compound	space group	case	functional	tensile surface stress averaged over directions [N/m]
CoGeY(100) slab	Pnma	-	ML-r²SCAN	1.49
FeO4Zr(001) slab	C2/m	-	ML-r²SCAN	2.73
MnS3Sc2Zr6(12-1) slab	P-1	-	ML-r2SCAN+rVV10	1.14
In2Pt2Ti(011) slab	Immm	-	ML-r²SCAN	1.50
PuAg2Si2	I4/mmm	(103) surface	ML-r²SCAN	0.64
As2Sr(10-10) slab	P63/mmc	-	ML-r²SCAN	0.46
Fe2RhAl3	P4/mmm	(110) surface	ML-r²SCAN	1.82
InMg2N4Sb(010) slab	Pmn21	-	ML-r²SCAN	-0.53
Ag4Ca3Sn4(011) slab	Immm	-	ML-r2SCAN+rVV10	0.37
MgO8P2Sr2(001) slab	P21/c	-	ML-r2SCAN+U	0.52
AlNi3(114) slab	P4/mmm	-	ML-r²SCAN	2.30
PaTcGe	P-62m	(10-10) surface	ML-r²SCAN	2.35